TiNi5Si [P4/mmm], (101) surface by ML-PBEsol → work function Φ 4.50 eV
In3CsO5 [Pnma], (101) facet, from the bulk band edges by ML-HSE06 → ionisation energy 5.68 eV
BeSr2Ge2O7 [P-421m] by ML-r²SCAN → estimated energy gap 4.53 eV
amorphous Hf61Sr33Y6 oxide by ML-r²SCAN+rVV10 (remark: a learned potential made the glass) → density ρ 7.40 g/cm^3
Sb4P6Se18 [P21/c], N_Se defect, at the defect's most favorable μ limit by ML-r²SCAN+rVV10 with HSE06 band edges (remark: further charges may be stable) → defect formation enthalpy with the Fermi energy at midgap 1.76 eV
AgMg(110)/BaO-terminated BaSnO3(001) (cubic perovskite structure) stack by ML-r²SCAN+rVV10 with HSE06 band edges → n-SBH -0.40 eV
Pt3Si2 [P-3m1], one platinum and one silicon atom with their lattice sites swapped, charge: 0 by ML-r²SCAN → ΔE for site exchange of a nearby atom pair 2.80 eV
Y3Fe3SiPt2 [P-62m] by ML-r²SCAN → Drude plasma energy ħΩ_p 2.20 eV
I-42d CuAlTe2(001) on Im-3 IrSb3(110) by ML-r²SCAN+rVV10 with HSE06 band edges → hole barrier from the film into the substrate -0.56 eV
GaAsSb (Sb fraction 0.0625)/In0.5625Al0.3125Ga0.125P interface, (001) orientation, at the in-plane lattice constant of In0.0625Ga0.9375As by ML-HSE06 + SOC (remark: this method failed a lab check) → hole barrier from the first layer into the second layer 0.72 eV
cubic Sn2K2O3 by ML-r²SCAN → electronic contribution to the dielectric constant from r2SCAN 4.55
La0.5Y0.5Al0.5In0.5O3/K0.5Ag0.5NbO3 interface, (001) orientation, at the in-plane lattice constant of NdGaO3 by an ML model of a dielectric-dependent hybrid + SOC (remark: this method failed a lab check) → hole barrier from the first layer into the second layer -0.83 eV
amorphous Te47Ge43In10 by ML-r²SCAN+rVV10 (remark: a learned potential made the glass) → Young's modulus E 32.5 GPa
LuN(100) (Fm-3m) covered by BaHBr(001) (P4/nmm) by ML-r²SCAN+rVV10 (remark: this method failed a lab check) → work of separation W_sep 0.35 J/m²
Cu, isolated Bi solute atom by ML-r²SCAN → solution enthalpy referenced to the pure solute element 1.93 eV
K2TaNiS4 [Fddd] by ML-r²SCAN+rVV10 → m_h* 8.7 m0
WCrZn2O6 [P21/c], P_Cr defect, at the defect's most favorable μ limit by ML-r²SCAN with HSE06 band edges (remark: further charges may be stable) → defect formation enthalpy with the Fermi energy at midgap 1.17 eV
TaSi2 on O-terminated diamond(110) by ML-r²SCAN with HSE06 band edges (remark: this method failed a lab check) → n-SBH 2.89 eV
InP/Hg0.4375Zn0.5Mg0.0625Se0.8125Te0.1875 interface, (001) orientation, at the in-plane lattice constant of InP by ML-HSE06 + SOC (remark: this method failed a lab check) → electron barrier from the first layer into the second layer -0.41 eV
Ga22In3TlS32 [I4/mcm], temperature: 300 by ML-r²SCAN+rVV10 → average lattice thermal conductivity κ_L at 300 K without isotope scattering (Boltzmann transport equation, r2SCAN) 0.74 W/m·K
K2Bi2V2WO12 [C2/c], (010) surface by ML-r²SCAN → ionisation energy 6.18 eV
Zn3Zr3CsSi20 [P42/mmc], (111) facet by ML-r²SCAN → surface energy γ 0.98 J/m²
SrLaCuSeS2 [Cmcm] by ML-GW (G0W0@HSE06) → estimated energy gap 2.71 eV
amorphous As23Sb11Ga66 by ML-r²SCAN+D3 (remark: a learned potential made the glass) → ΔE_form -0.34 eV/atom